Estimates from a network trained on simulations for known or invented materials (not calculations).

We ran ML-r2SCAN meta-GGA on Ag2SnF6 [No. 164] and found that its phonon contribution to the Helmholtz free energy (T = 100 K) is 36 meV/atom.
We ran ML-r2SCAN+rVV10 on ScSr2Bi2 [P-3m1] and found that its phonon contribution to the Helmholtz free energy (T = 100 K) is 8 meV/atom.